| crystal | symmetry | system | method | remark | ionization energy [eV] |
|---|---|---|---|---|---|
| Nd2SeS2 | P-3m1 | (01-11) face, from the bulk band edges | ML-r2SCAN+rVV10 | 4f levels left out | 5.68 |
| Cs2Na2LaPrTa2O10 | C2 | (001) face, from the bulk band edges | ML-r²SCAN | 4f levels left out | 3.43 |
| Ca2GeO4 | P2_1/c | (001) face, from the bulk band edges | ML-HSE | - | 6.11 |
| BaGd2MgO5 | P-1 | (110) face, from the bulk band edges | ML-r²SCAN | - | 4.39 |
| AgIn(SeO4)2 | R-3 | (21-31) face, from the bulk band edges | ML-HSE | - | 8.79 |
| Cs4BeSb2 | R-3m | (0001) face, from the bulk band edges | ML-HSE | - | 2.36 |
| LiCaPO4 | P6_3 | (11-20) face, from the bulk band edges | ML-r²SCAN | - | 6.34 |
| Y3HfGeO8 | P2_1/c | (11-1) face, from the bulk band edges | ML-r²SCAN | - | 5.26 |
| InAl2Sb3 | Cc | (010) surface, from the bulk band edges | ML-HSE | - | 5.08 |
| U3H4Se3O20 | Pnnm | (101) surface, from the bulk band edges | ML-r²SCAN | - | 8.08 |
| GdBiCr2O6 | Pmn2_1 | (110) face, from the bulk band edges | ML-r²SCAN | - | 5.04 |
| ZnIn2Se4 | Cccm | (001) face, from the bulk band edges | ML-HSE | - | 6.10 |
| Ba2InTaS6 | P2_1/c | (10-1) face, from the bulk band edges | ML-HSE | - | 6.45 |
| Zn2O(CN2) | P2_1/m | (013) face, from the bulk band edges | ML-r²SCAN | - | 5.99 |
| Zn3MnO2(BO3)2 | C2/m | (131) face, from the bulk band edges | ML-HSE | - | 7.60 |
| Cs5KTi2O7 | Pc | (100) face, from the bulk band edges | ML-HSE | - | 3.92 |